Estimated by a model fitted to DFT

When I4/mmm Hf3Te2(001) on Pnma Ca2Si(001) is calculated with ML-r2SCAN+rVV10 (remark: this method failed a lab check: work of separation), the work of separation is 0.7 J/m². We ran ML-r2SCAN+rVV10 on a VH2 (111)/LuRh2 (110) stack and found that its work of separation is 3.1 J/m². We ran ML-r2SCAN+rVV10 on Ba(110) on NiSi2(110) (fluorite structure) (remark: this method has passed no lab check, and failed one on pairs that react) and found that its work of separation is 1.9 J/m². We ran ML-r2SCAN+rVV10 on a CuAl (11-2)/SnF3 (110) stack (remark: this method failed a lab check: work of separation) and found that its work of separation is 2 J/m². We ran ML-r2SCAN+rVV10 on Pnma SrZnO2(001) on Cm ScAl3N4(010) [wurtzite (11-20)] and found that its work of separation is 1.8 J/m². When an YPt3 (110)/PrScO3 (001) stack is calculated with ML-r2SCAN+rVV10 (remark: this method failed a lab check: work of separation), the work of separation is 2.3 J/m². When an Al (111)/Ba3As14 (010) stack is calculated with ML-r2SCAN+rVV10 (remark: this method failed a lab check: work of separation), the work of separation is 0.7 J/m². We ran ML-r2SCAN+rVV10 on a TiTe2 (0001)/TiGe2 (010) stack and found that its work of separation is 0.6 J/m². We ran ML-r2SCAN+rVV10 on Pt3Sn(111) on GeO2(0001) (quartz structure) (remark: this method failed a lab check: a work of adhesion's change between two substrates) and found that its work of separation is 0.5 J/m². When an YH2 (111)/Tm (0001) stack is calculated with ML-r2SCAN+rVV10, the work of separation is 2.1 J/m². We ran ML-r2SCAN+rVV10 on Ta2C (01−11) with a Mg (0001) overlayer (remark: this method has passed no lab check, and failed one on pairs that react) and found that its work of separation is 2.5 J/m². When Pnma Pt3Ge2(001) on P4/mmm MnPt(110) is calculated with ML-r2SCAN+rVV10, the work of separation is 2.7 J/m². We ran ML-r2SCAN+rVV10 on P63/mmc Sr(0001) on P-3m1 SrMg2N2(0001) (remark: this method failed a lab check: work of separation) and found that its work of separation is 0.6 J/m². We ran ML-r2SCAN+rVV10 on a Pt3Si (11-1)/SrHg (100) stack and found that its work of separation is 2.7 J/m². We ran ML-r2SCAN+rVV10 on a Cu (111)/TaTe4 (110) stack and found that its work of separation is 1.1 J/m². When a VTc (111)/GaP (111)B stack is calculated with ML-r2SCAN+rVV10 (remark: this method failed a lab check: work of separation), the work of separation is 3.9 J/m².